Estimated by a model fitted to DFT

Se_O–V_O pair, q = 0 in HfO2 (Pca21) (polar orthorhombic) was studied in surrogate r2SCAN, where its rate-limiting migration barrier equals 2.98 eV.